# Estimates from a network trained on simulations for materials that may not exist

[ML-HSE06] SrEuSnO₄ (I4mm): estimated band gap = 0.9 eV
[ML-HSE06] Cs₂₀Ag₃Bi₁₅I₂ (P1): estimated band gap = 0.9 eV
[ML-HSE06] Eu₈FeCo₃V₄O₂₄ (P1̄): estimated band gap = 0.0 eV
[ML-HSE06] RbPb(BF₄)Cl₂ (P4̄m2): estimated band gap = 5.0 eV
[ML-HSE06] ReBTeO8 (C2221): estimated band gap = 4.1 eV
[ML-HSE06] Ba₅TaNa₄F₂ (Amm2): estimated band gap = 0.0 eV
[ML-HSE06] Na4GePd3Cl18 (P-42m): estimated band gap = 2.1 eV
[ML-HSE06] Ag₃PdGaO₄ (P2₁/m): estimated band gap = 1.3 eV